Values estimated by a neural network for known or invented materials (not calculations).

PdGeF6 (P-31c) was studied in ML-r2SCAN meta-GGA, where its estimated band gap Eg equals 2.48 eV.
The Ca–Se antisite pair in CaCSeO5 (Pbca) (charge: 0) was studied in ML-r2SCAN meta-GGA, where its energy required to interchange two atoms on nearby lattice sites equals 3.03 eV.
Sc6Zn3Ga (P21/m) was studied in ML-r2SCAN meta-GGA, where its enthalpy of formation equals -0.36 eV per atom.
Within ML-r2SCAN meta-GGA, Sn7Co12Ga8Y5 (R-3) is found to have a free-carrier plasma frequency of 1.58 eV.
Within ML-r²SCAN+rVV10, bilayer TiAs2 (remark: this method failed a lab check) is found to have a W_sep of 0.433 J m-2.
Within ML-r2SCAN meta-GGA, Cr6AlRb9O24 (C2/m) (remark: without LO-TO splitting) is found to have a highest Γ-point phonon frequency of 1012 cm-1.
the Sc3RuC4–InAlP2(110) interface was studied in ML-r²SCAN with HSE06 band edges (remark: this method failed a lab check), where its electron Schottky barrier equals 0.86 eV.
R-3m KLaS2(10-14) on P-4m2 AlInP2(100) [zincblende (110)] was studied in ML-r²SCAN+rVV10 with HSE06 band edges, where its valence band offset (KLaS2 relative to AlInP2) equals -1.27 eV.